These notes report only estimates from a machine-learned model of what the named methods would give, not calculations or measurements. Some random noise has been added.

Within ML-DFT-r2SCAN, the segregation energy (energy change on moving the dopant from inside the semiconductor to its most stable interface site) for a single Pd interstitial at the interface of SiGe(110) with an overlayer of Gd (remark: an idealized interface) comes to -3.13 eV.
For the Na_i defect at the Si(110) face beneath a layer of Sb (arsenic type) (remark: an idealized interface), we find the ML-DFT-r2SCAN segregation energy (negative when the best interface site is more stable than a site inside the semiconductor) to be -2.73 eV.
For the K(110)-on-Ni2Si(100) interface carrying Mg at an areal density of 11.6 nm^-2 (remark: this method has passed no lab check, and failed one on pairs that react), the work of separation at the ML-r2SCAN+rVV10 level of theory is 0.65 J/m².
According to ML-DFT-HSE06, the pairing energy for neutral pair from neutral constituents (positive = bound) for interstitial O next to interstitial vanadium in alpha-quartz GeO2 (P3121) equals 5.6 eV.
With ML-DFT-r2SCAN, the segregation energy (energy change on moving the dopant from inside the semiconductor to its most stable interface site) for an interface between amorphous La2O3 and Si(100) containing the Na interstitial (remark: an idealized interface; a learned potential made the glass) is -2.3 eV.
With exchange and correlation described by ML-r2SCAN+rVV10, the impurity-modified work of separation for an overlayer of Bi(0001) on Pd2Si(0001) with O at a dose of 4.2e14 cm^-2 at the buried interface (remark: this method has passed no lab check, and failed one on pairs that react) is 1.00 J/m².
Note on an interface holding F at a coverage of 1/2 ML between Ag(111) and Ca-terminated CaSnO3(010) (remark: not checked against measurements): relaxed adhesion energy (work per area to split the interface, minimized over which surface keeps the impurity) with ML-DFT-r2SCAN is about 1.0 J/m².
The predicted relaxed separation energy per unit area for the W(110)/TiN(110) boundary decorated with 2/3 ML of C (remark: this method has passed no lab check, and failed one on pairs that react), using ML-r2SCAN+rVV10, is 3.45 J/m².
For the interface between W(110) and ZnO(10-10) containing Si at a dose of 8.0e14 cm^-2 (remark: not checked against measurements), the interfacial work of separation (both surfaces relaxed, impurity retained by the one that binds it more strongly) at the ML-DFT-r2SCAN level of theory is about 1.28 J/m².
For the O_i defect at the interface that Si(100) forms with Hf3Ge2 (U3Si2 type) (remark: an idealized interface), the minimum segregation energy (interface minus semiconductor interior, at the most favourable site) at the ML-DFT-r2SCAN level of theory is -1.66 eV.
Note that the ML-DFT-HSE06 binding energy (positive if they attract) (between neutral defects) for As on Ge's site next to Fe on Ge's site in diamond-cubic Ge (Fd-3m) is 1.5 eV.
The short answer is that the ML-DFT-HSE06 E_bind (neutral pair from neutral constituents, isolated defects minus complex) for N_Ge–Ta_Ge in zinc-blende SiGe (long-range-ordered alloy) is about 1.17 eV.
System: Al on the Si sublattice located at the SiGe3(001)/amorphous ZrO1.71N0.19 boundary (remark: an idealized interface; a learned potential made the glass); functional: ML-DFT-r2SCAN; dopant segregation energy (positive if the dopant prefers the semiconductor interior to every interface site): -0.5 eV.
